Surrogate-model predictions for materials that may not exist:

compound, space group, case, theory, remark, result
MoSe14V6, "Cm, #8", "interstitial Se (Se_i) diffusion, path: the easiest", ML-r2SCAN on a learned potential's paths, -, migration barrier Em 0.36 eV
SiSeBr2, Pna21, -, ML-DFT-r2SCAN, -, shear modulus of elasticity 4.10 GPa
SrGeO3/PbGe0.75Zr0.25O3 heterojunction on SrHfO3(001), -, -, an ML model of a dielectric-dependent hybrid + spin-orbit coupling, this method failed a lab check, ΔEc (PbZr0.25Ge0.75O3 relative to SrGeO3) 1.60 eV
BiO6SbTi, "P-31c, #163", -, ML-DFT-r2SCAN, -, hole eff. mass 0.59 m₀
Ac2La6PoPd3Se16, Fd-3m, -, ML-r2SCAN+rVV10, -, electron effective mass 0.63 m₀
bilayer Ga2Te5, -, -, ML-r2SCAN+rVV10, this method failed a lab check, work of separation 0.280 J m-2
PrNdF6, Pmc21, -, ML-DFT-r2SCAN, -, static dielectric constant κ 10.9
CsCa(B3)3·H2O, "P-1, #2", missing B atom, ML-DD-RSH-CAM, further charges may be stable, ε(1+/0) − Ev 1.76 eV